ML estimates for possibly hypothetical materials:

We ran ML-r2SCAN with HSE06 band edges on a MgPd/AlGaAs₂ (001) Schottky contact (remark: this method failed a lab check) and found that its Schottky barrier Φ_n is 0.89 eV.

We ran ML-r2SCAN with HSE06 band edges on RuZn3 on F-terminated diamond(111) (remark: this method failed a lab check) and found that its Schottky barrier Φ_n is 0.82 eV.

We ran ML-r2SCAN with HSE06 band edges on an YC₂/AlGaN₂ (101̄0) Schottky contact (remark: this method failed a lab check) and found that its Schottky barrier Φ_n is 1.80 eV.

When TaAl3 on c-BN(001) is calculated with ML-r2SCAN with HSE06 band edges (remark: this method failed a lab check), the Schottky barrier Φ_n is 2.99 eV.

We ran ML-r2SCAN with HSE06 band edges on a HfGe/InGaP₂ (001) Schottky contact (remark: this method failed a lab check) and found that its Schottky barrier Φ_n is 0.77 eV.

When a ScNi₂/Ga₂AsSb (001) Schottky contact is calculated with ML-r2SCAN with HSE06 band edges (remark: this method failed a lab check), the Schottky barrier Φ_n is -0.08 eV.

When a TaV₂/6H-SiC (0001̄) Schottky contact is calculated with ML-r2SCAN with HSE06 band edges (remark: this method failed a lab check), the Schottky barrier Φ_n is 1.12 eV.

When YIn on InGaAs2(001) is calculated with ML-r2SCAN with HSE06 band edges (remark: this method failed a lab check), the Schottky barrier Φ_n is -0.39 eV.

When a ZrOs₂/AlN (0001̄) Schottky contact is calculated with ML-r2SCAN with HSE06 band edges (remark: this method failed a lab check), the Schottky barrier Φ_n is 1.49 eV.

When a RhSn/AlGaN₂ (0001̄) Schottky contact is calculated with ML-r2SCAN with HSE06 band edges (remark: this method failed a lab check), the Schottky barrier Φ_n is 2.63 eV.

When CoP on AlN(10-10) is calculated with ML-r2SCAN with HSE06 band edges (remark: this method failed a lab check), the Schottky barrier Φ_n is 2.32 eV.

When a Hf₃Rh₅/H-terminated diamond (100) Schottky contact is calculated with ML-r2SCAN with HSE06 band edges (remark: this method failed a lab check), the Schottky barrier Φ_n is 4.48 eV.

We ran ML-r2SCAN with HSE06 band edges on a Nb₅Si₃/6H-SiC (0001) Schottky contact (remark: this method failed a lab check) and found that its Schottky barrier Φ_n is 1.03 eV.

When a TiCr₂/AlGaSb₂ (110) Schottky contact is calculated with ML-r2SCAN with HSE06 band edges (remark: this method failed a lab check), the Schottky barrier Φ_n is 0.36 eV.

We ran ML-r2SCAN with HSE06 band edges on Nb4N5 on In2AsP(001) (remark: this method failed a lab check) and found that its Schottky barrier Φ_n is 0.01 eV.

When an YPt₃/ZnS (110) Schottky contact is calculated with ML-r2SCAN with HSE06 band edges (remark: this method failed a lab check), the Schottky barrier Φ_n is 1.43 eV.

We ran ML-r2SCAN with HSE06 band edges on a CoSn₂/ZnO (0001) Schottky contact (remark: this method failed a lab check) and found that its Schottky barrier Φ_n is -0.33 eV.

When a ScPd/H-terminated diamond (100) Schottky contact is calculated with ML-r2SCAN with HSE06 band edges (remark: this method failed a lab check), the Schottky barrier Φ_n is 4.37 eV.

We ran ML-r2SCAN with HSE06 band edges on a RhGe/Ge (111) Schottky contact (remark: this method failed a lab check) and found that its Schottky barrier Φ_n is 0.67 eV.

When a Sc₅Si₃/β-Ga₂O₃ (001) Schottky contact is calculated with ML-r2SCAN with HSE06 band edges (remark: this method failed a lab check), the Schottky barrier Φ_n is -0.11 eV.

We ran ML-r2SCAN with HSE06 band edges on a ZrNi₂Si₂/F-terminated diamond (100) Schottky contact (remark: this method failed a lab check) and found that its Schottky barrier Φ_n is 0.81 eV.

When a Ca₂In/Cd₂SeTe (110) Schottky contact is calculated with ML-r2SCAN with HSE06 band edges (remark: this method failed a lab check), the Schottky barrier Φ_n is -0.39 eV.

When a PdSi/GaN (101̄0) Schottky contact is calculated with ML-r2SCAN with HSE06 band edges (remark: this method failed a lab check), the Schottky barrier Φ_n is 0.83 eV.

We ran ML-r2SCAN with HSE06 band edges on a ZrB₁₂/GaN (101̄0) Schottky contact (remark: this method failed a lab check) and found that its Schottky barrier Φ_n is 0.62 eV.